Output of a DFT surrogate for known or invented materials:

InCu₂LaO₅ (space group I4/mcm, No. 140) | ML-B3LYP | optical permittivity ε_opt 5.09
SrCaTi2O6 (space group Cmcm) | ML-HSE | optical permittivity ε_opt 5.03
AlGaSrS₄ (space group P4/nbm, No. 125) | ML-HSE | optical permittivity ε_opt 4.45
V₂CrO₄ (space group Imma, No. 74) | ML-r²SCAN+U and HSE06 | optical permittivity ε_opt 5.58